Estimated by a model fitted to DFT

Crystal & Method & Remark & Work of separation [J/m²] \\
\hline
hexagonal MoS2 (0001) covered by Ho (0001) & ML-estimated r²SCAN+rVV10 & this method failed a lab check: work of separation & 1.82 \\
BaHCl (001) covered by TiRu (111) & ML-estimated r²SCAN+rVV10 & this method failed a lab check: work of separation & 0.85 \\
P4/mbm Nb3B2(111) on P63/mmc PdTe(10-10) & ML-estimated r²SCAN+rVV10 & - & 2.62 \\
Nb (110)–C40-type NbSi2 (11−21) interface & ML-estimated r²SCAN+rVV10 & this method has passed no lab check, and failed one on pairs that react & 4.19 \\